Machine-learning estimates, not calculations

HfMo2(110) with a ScAs(100) overlayer; estimated r2SCAN+rVV10; work of separation 2.6 J/m²
Y4C5(010) with a Zr5Al3C(10-11) overlayer; estimated r2SCAN+rVV10; work of separation 3 J/m²